compound & theory & valence offset (film less substrate) [eV] \\
\hline
rhombohedral Ba$_3$W$_2$O$_9$ (11$\bar{2}$3) with a rhombohedral AgScO$_2$ (11$\bar{2}$0) overlayer & ML-r2SCAN+rVV10 with HSE06 band edges & 1.90 \\